Ni67Si5Y28 metallic glass was studied in ML-r²SCAN (remark: a learned potential made the glass; the modulus is about 15% above a fully relaxed glass's), where its Young modulus equals 80 GPa. Within ML-r²SCAN, Hf26W15Zr59 metallic glass (remark: a learned potential made the glass; the modulus is about 15% above a fully relaxed glass's) is found to have a Young modulus of 76 GPa. amorphous In39Sn38Ge23 oxide was studied in ML-r2SCAN+rVV10 (remark: a learned potential made the glass), where its Young modulus equals 107 GPa. Co29Ni49P22 metallic glass was studied in ML-r²SCAN (remark: a learned potential made the glass; the modulus is about 15% above a fully relaxed glass's), where its Young modulus equals 134 GPa. Within ML-r²SCAN, a-B20Fe48Nb12Si20 (remark: a learned potential made the glass; the modulus is about 15% above a fully relaxed glass's) is found to have a Young modulus of 185 GPa. a-SiO2-SrO-Al2O3-MgO (25.7 mol% SrO, 12.8 mol% MgO and 7 mol% Al2O3, balance SiO2) was studied in ML-r2SCAN+rVV10 (remark: a learned potential made the glass), where its Young modulus equals 73 GPa. Within ML-r2SCAN+rVV10, amorphous Sn46Zr29Lu15In10 oxide (remark: a learned potential made the glass) is found to have a Young modulus of 126 GPa. Within ML-r²SCAN, Mg9Ni74Ti17 metallic glass (remark: a learned potential made the glass; the modulus is about 15% above a fully relaxed glass's) is found to have a Young modulus of 118 GPa. a-Bi2O3-PbO-TiO2 (37.9 mol% Bi2O3 and 12.4 mol% TiO2, balance PbO) was studied in ML-r2SCAN+rVV10 (remark: a learned potential made the glass), where its Young modulus equals 34.3 GPa. Within ML-r2SCAN+rVV10, a-B0.89Al0.11OxNy (N/(N+O) = 0.43) (remark: a learned potential made the glass) is found to have a Young modulus of 84 GPa. a-Se36Si25Te39 was studied in ML-r2SCAN+rVV10 (remark: a learned potential made the glass), where its Young modulus equals 13.5 GPa. Within ML-r2SCAN+rVV10, amorphous Ta46Cr29Ge25 oxide (remark: a learned potential made the glass) is found to have a Young modulus of 71 GPa. a-Si0.38Ca0.37Mg0.25OxNy (N/(N+O) = 0.47) was studied in ML-r2SCAN+rVV10 (remark: a learned potential made the glass), where its Young modulus equals 114 GPa. a-Al2O3-HfO2-MgO (31.6 mol% Al2O3 and 15.8 mol% MgO, balance HfO2) was studied in ML-r2SCAN+rVV10 (remark: a learned potential made the glass), where its Young modulus equals 150 GPa. Within ML-r2SCAN+rVV10, a-Ge26S15Sb47Te12 (remark: a learned potential made the glass) is found to have a Young modulus of 33.3 GPa. Within ML-r2SCAN+rVV10, a-S44Sb23Te33 (remark: a learned potential made the glass) is found to have a Young modulus of 19.8 GPa. Within ML-r2SCAN+rVV10, amorphous Ge84Mo16 oxynitride with 39% N (remark: a learned potential made the glass) is found to have a Young modulus of 88 GPa. a-Ga0.88Y0.12O1.5 was studied in ML-r2SCAN+rVV10 (remark: a learned potential made the glass), where its Young modulus equals 115 GPa. a-Al2O3-TiO2-SiO2 (35.9 mol% TiO2 and 7.8 mol% SiO2, balance Al2O3) was studied in ML-r2SCAN+rVV10 (remark: a learned potential made the glass), where its Young modulus equals 148 GPa. Within ML-r2SCAN+rVV10, a-As27Se45Te28 (remark: a learned potential made the glass) is found to have a Young modulus of 16.0 GPa. a-Zn0.61Ga0.26In0.13O1.195 was studied in ML-r2SCAN+rVV10 (remark: a learned potential made the glass), where its Young modulus equals 96 GPa. Within ML-r2SCAN+rVV10, a-Al2O3-SiO2-B2O3 (38.7 mol% SiO2 and 4.8 mol% B2O3, balance Al2O3) (remark: a learned potential made the glass) is found to have a Young modulus of 121 GPa. Within ML-r2SCAN+rVV10, a-Ge0.73Si0.27O2 (remark: a learned potential made the glass) is found to have a Young modulus of 48.7 GPa. amorphous Ta43Hf40Si17 oxide was studied in ML-r2SCAN+rVV10 (remark: a learned potential made the glass), where its Young modulus equals 100 GPa.